# ML estimates for real and hypothetical materials

ML-r2SCAN+rVV10 run on (021)-oriented Se5 Si1 Y5 surface [C2/m] finished: work function Φ = 3.47 eV
ML-r2SCAN with HSE06 band edges run on ZrPt3 contact on AlAs(110) (remark: this method failed a lab check) finished: n-type barrier height = 0.85 eV